{"compound": "hexagonal InN (11-20)/orthorhombic Ca₂SnO₄ (010) interface", "method": "ML-r²SCAN+rVV10", "shortest distance across [Å]": 2.13}
{"compound": "tetragonal MnIr (110)/rhombohedral InSe (0001) interface, lattice match 2", "method": "ML-r²SCAN+rVV10", "shortest distance across [Å]": 2.44}
{"compound": "anti-Ruddlesden–Popper Ca₄Bi₂O (001)/hexagonal AuSn (0001) interface", "method": "ML-r²SCAN+rVV10", "shortest distance across [Å]": 2.82}
{"compound": "orthorhombic Sb₂Se₃ (100)/rhombohedral RbHoSe₂ (11-20) interface", "method": "ML-r²SCAN+rVV10", "shortest distance across [Å]": 2.92}